ML-r²SCAN with HSE06 band edges gives Pt3Sn on top of ZnTe(110) (remark: this method failed a lab check) a Schottky barrier Φ_n of 1.2 eV.